Machine-learning estimates, not calculations

* P63/mmc GaS(0001) on P-3m1 Ge2Sb2Te5(0001): estimated r2SCAN+rVV10 work of separation 0.22 J/m²
* Ru(10-10) [P6₃/mmc]/Cd(10-10) [P6₃/mmc] stack: estimated r2SCAN+rVV10 work of separation 3.18 J/m²
* I-4 Zr3Te(100) on P4/nmm PrOCl(001): estimated r2SCAN+rVV10 (remark: this method failed a lab check: work of separation) work of separation 0.77 J/m²
* LuRh₂(111) [Fd-3m]/BeO(0001)A [P6₃mc] stack: estimated r2SCAN+rVV10 (remark: this method failed a lab check: work of separation) work of separation 3.19 J/m²
* diamond-type C(111)–Bi(0001) interface: estimated r2SCAN+rVV10 (remark: this method failed its lab check) work of separation 0.39 J/m²
* BiVO₄(110) [C2/c]/CaWO₄(101) [I4₁/a] stack: estimated r2SCAN+rVV10 work of separation 1.45 J/m²
* LaMg₃(100) [Fm-3m]/Bi₂Ir₂O₇(100) [Fd-3m] stack: estimated r2SCAN+rVV10 work of separation 3.76 J/m²
* CaSnO₃(10-14) [R-3]/CsPbCl₃(100) [Pm-3m] stack: estimated r2SCAN+rVV10 work of separation 0.93 J/m²
* Na₂PtO₂(001) [Immm]/TeO₂(101) [P4₁2₁2] stack: estimated r2SCAN+rVV10 work of separation 0.98 J/m²
* Ti₆Ge₅(010) [Ibam]/PdCu₃(100) [Pm-3m] stack: estimated r2SCAN+rVV10 work of separation 3.32 J/m²
* GaP(100) [F-43m]/PbSb₂O₆(10-12) [P-31m] stack: estimated r2SCAN+rVV10 work of separation 1.96 J/m²
* Fm-3m Pt(110) on Fm-3m ThN(111): estimated r2SCAN+rVV10 work of separation 5.55 J/m²
* ThTe(111) [Pm-3m]/NbIr(101) [P4/mmm] stack: estimated r2SCAN+rVV10 work of separation 3.14 J/m²
* RbSmSe₂(0001) [R-3m]/MoS₂(0001) [P6₃/mmc] stack: estimated r2SCAN+rVV10 work of separation 0.31 J/m²
* MoO₂(10-1) [P2₁/c]/Ti₅Te₄(100) [I4/m] stack: estimated r2SCAN+rVV10 work of separation 1.66 J/m²
* ZrN(100) [Fm-3m]/HoTl(100) [Pm-3m] stack: estimated r2SCAN+rVV10 work of separation 2.24 J/m²